Values estimated by a neural network for materials that may not exist (not simulated directly).

We ran ML-r²SCAN on Ga2 S7 Sn2 (P1) and found that its bulk modulus is 24.3 GPa.
We ran ML-r2SCAN+U on La2HfO4 (Fd-3m) and found that its bulk modulus is 128 GPa.